formula  symmetry  method  Im ε_inter at ħω = 1 eV
PtGe2In2  C2/m  ML-r2SCAN meta-GGA  39.5
Sr4Ti2Co2O9  Pmm2  ML-r2SCAN meta-GGA  1.70
TiNbCo₂Sb₂  Pnma, orthorhombic  ML-r2SCAN meta-GGA  16.3
Ti₈P₃NSe₄  R3̄m, rhombohedral  ML-r2SCAN meta-GGA  31.3
Ti4C2SbS  P-6m2  ML-r2SCAN meta-GGA  38.8
YBa  Pm3̄m, cubic  ML-r2SCAN meta-GGA  25.7
CuAu₂Zn₆  Immm, orthorhombic  ML-r2SCAN meta-GGA  34.8
LaSb₃Pd₃Pt₂  Cmmm, orthorhombic  ML-r2SCAN+rVV10  29.1
ScW₆Se₈  R3̄, rhombohedral  ML-r2SCAN meta-GGA  3.24
Sr3Au4Sb4  Immm  ML-r2SCAN+rVV10  16.8
Hf₆Sn₂P  P6̄2m, hexagonal  ML-r2SCAN meta-GGA  29.9
SrHf6Ru2C3  Imm2  ML-r2SCAN meta-GGA  28.5
Sr₂AuBi₃  Fmmm, orthorhombic  ML-r2SCAN meta-GGA  17.5
Ga₄Ni₇Mo  Fmmm, orthorhombic  ML-r2SCAN meta-GGA  44.3
TaNi₂As₂  P3̄m1, trigonal  ML-r2SCAN meta-GGA  23.0
ScRhB  Cmcm, orthorhombic  ML-r2SCAN meta-GGA  23.4
Sm4TiAg3  P4/mmm  ML-r2SCAN meta-GGA  35.6
Ta₅Be₁₅Cu₂Re₃Sn  P2₁/m, monoclinic  ML-r2SCAN meta-GGA  41.5
TaMn₆Zn₃Mo₃₈N₂₂  R3̄m, rhombohedral  ML-r2SCAN meta-GGA  49.6
Ba₂Zn₂Al₃  C2/m, monoclinic  ML-r2SCAN meta-GGA  24.2
La₆Rh₂Ge  Immm, orthorhombic  ML-r2SCAN meta-GGA  42.1
Ca3Mg2Se2  R-3m  ML-r2SCAN meta-GGA  15.8
Y₆Hf₅Si₃Au₃C₂  P2₁/m, monoclinic  ML-r2SCAN meta-GGA  25.3
FeSnAu₂  P4mm, tetragonal  ML-r2SCAN meta-GGA  43.7